Properties predicted by machine learning for materials that may not exist.

With ML-r²SCAN, we obtain for Zr3Ta2CrCu12 in P4/mmm a states at the Fermi level of 0.404 per eV per atom.

With ML-r²SCAN, we obtain for La4MgGaN in Cmcm a states at the Fermi level of 0.692 per eV per atom.

With ML-r²SCAN, we obtain for TiRhCrZn in P-4m2 a states at the Fermi level of 0.099 per eV per atom.

Calculations on La2Zn4Ga3Al in P-4m2 with ML-r²SCAN yield a states at the Fermi level of 0.294 per eV per atom.

With ML-r²SCAN, we obtain for Y12Ga2Ir5Rh5 in I-4m2 a states at the Fermi level of 0.456 per eV per atom.

With ML-r²SCAN, we obtain for La4SrPt2 in R-3m a states at the Fermi level of 0.89 per eV per atom.

With ML-r²SCAN+rVV10, we obtain for La6MnSe5 in C2/m a states at the Fermi level of 0.523 per eV per atom.

Calculations on In2PtSn in Fm-3m with ML-r²SCAN yield a states at the Fermi level of 0.376 per eV per atom.

Calculations on Ba3Y4Sc8Pt3 in P-3m1 with ML-r²SCAN yield a states at the Fermi level of 0.89 per eV per atom.

Calculations on Ba2IrS2 in I4/mmm with ML-r²SCAN yield a states at the Fermi level of 0.432 per eV per atom.

Calculations on Sn2PS3 in Pm with ML-r²SCAN yield a states at the Fermi level of 0.188 per eV per atom.

Calculations on Li4AlSiC2 in P-6m2 with ML-r²SCAN yield a states at the Fermi level of 0.141 per eV per atom.

With ML-r²SCAN, we obtain for Mn8SeAu2 in C2/m a states at the Fermi level of 0.433 per eV per atom.

With ML-r²SCAN, we obtain for Ba4PdCu3 in Amm2 a states at the Fermi level of 0.676 per eV per atom.

Calculations on Al3InSb8Pt12 in Cmcm with ML-r²SCAN yield a states at the Fermi level of 0.360 per eV per atom.

Calculations on Mg6Cu2In in Immm with ML-r²SCAN yield a states at the Fermi level of 0.330 per eV per atom.